Q: What does ML-r2SCAN+rVV10 with HSE06 band edges give for P63/mmc GaS(0001) on P2/c LuTaO4(010)?
A: The VBO (film relative to the substrate) is 2.64 eV.

Q: What does ML-r2SCAN give for a Tl3Ba gate on a-SiO2 (remark: a learned potential made the glass; this method failed a lab check)?
A: The eWF is 3.07 eV.

Q: What does ML-r2SCANh give for Ca2Y2O5 in C2/m, #12 (remark: without LO-TO splitting)?
A: The highest phonon wavenumber at q = 0 (without LO–TO splitting) is 567 cm⁻¹.

Q: What does ML-r2SCAN give for YScMn2Al4Fe in I4/mmm, #139?
A: The Drude plasma frequency is 2.53 eV.

Task: estimate the ML-r2SCAN and r2SCAN+rVV10 result for Al2TeS4 in I4/m, #87.
Answer: total (electronic + ionic) dielectric constant 14.6

Task: estimate the ML-r2SCAN result for SrCaCd2O4 in R-3m.
Answer: hole eff. mass 1.90 m_e

Q: What does ML-r2SCAN give for the (201) surface of Ti4MnAl3 in P4/mmm?
A: The surface energy per unit area is 1.93 J m-2.

Q: What does ML-r2SCAN+rVV10 give for Cd3(SeO4)Se2 in Cmc21?
A: The heat of formation is -0.91 eV per atom.

Q: What does ML-PBEsol give for the TaCoZn2 (001) surface in P4mm, #99?
A: The surface energy per unit area is 1.29 J m-2.

Q: What does ML-r2SCAN give for the Si (110)–FeAl interface, with B segregated at the interface?
A: The interfacial energy is 0.74 J m-2.

Q: What does ML-r2SCAN give for the TlBaSnPaO6 (110) surface in F-43m, #216?
A: The ionization energy is 5.66 eV.

Task: estimate the ML-r2SCAN+rVV10 result for Na3YCl6 in P21/c, #14.
Answer: electron effective mass 7.8 m_e